This document contains no calculations or measurements, only machine-learned estimates of what each named method would give. Some random noise has been added.

The binding energy (neutral pair relative to its separate neutral parts, positive if bound) for the first-neighbour pair formed by an extra Zr atom between lattice sites and C at an interstitial site in silicon, according to ML-predicted HSE06, is 1.9 eV.
Based on ML-predicted HSE06, the pair binding energy for silicon with Zr on a host lattice site sitting right next to Mg on the Si sublattice (remark: all defects neutral) is estimated at 2.2 eV.
At the ML-predicted HSE06 level, the neutral-interstitial binding energy for a single Sc interstitial trapped by a dopant-vacancy complex of composition Zn4V in Si (Fd-3m) is 2.36 eV.
With exchange and correlation described by ML-predicted HSE06, the neutral-pair binding energy (positive when the pair is more stable than its separate neutral parts) for Br at a site normally held by Si and a substitutional Cu atom in adjacent positions in the silicon lattice is 2.6 eV.
Q: What is the ML-predicted HSE06 interstitial trapping energy for an extra Co atom between lattice sites bound to a complex of one vacancy and four Te on adjoining lattice sites in Ge (Fd-3m) (remark: all defects neutral)? A: about 1.57 eV.
The ML-predicted HSE06 number for the interstitial trapping energy (energy before capture minus energy after, neutral charge states throughout) of the defect in Si (Fd-3m) made by adding Pt at an interstitial site to the vacancy-dopant cluster N2V is 3.2 eV.
Entry for the defect in Si made by adding one Al atom in an interstitial position to a vacant site bordered by two P in substitutional positions (remark: all defects neutral): ML-predicted HSE06 binding energy of the added interstitial = 5.61 eV.
With exchange and correlation described by ML-predicted HSE06, the neutral-state binding energy for the 1NN complex of one H atom in an interstitial position with Mn substituting for Ge in SiGe, ordered as zinc blende (the real alloy is random) is about 2.4 eV.
For reference, the ML-predicted HSE06 interstitial trapping energy for the complex formed when the Zn_i defect joins a vacant site bordered by two Sn in substitutional positions in germanium (remark: all defects neutral) is 3.8 eV.
For the interstitial-to-cluster binding energy of the Fe_i defect bound to a single Si3V defect in Ge (remark: all defects neutral), ML-predicted HSE06 yields 4.48 eV.
Going by ML-predicted HSE06, the incremental interstitial binding energy for interstitial Cl trapped by the vacancy-centred Al3V cluster in Ge (remark: all defects neutral) should be 4.4 eV.
